Neural-network predictions for materials that may not exist.

Calculations on NbSi [C2/c] with ML-DFT-r2SCAN yield a predicted band gap of 0.00 eV.

With ML-DFT-r2SCAN, we obtain for BaMg2Rh [Pnma] a predicted band gap of 0.00 eV.